Cs2Rb15Bi6Se in #1 was studied in ML-r2SCAN+rVV10, where its formation energy from the elements equals -0.57 eV/atom.
Sr7InAg2Pd2 in #59 was studied in ML-DFT (r2SCAN), where its formation energy from the elements equals -0.38 eV/atom.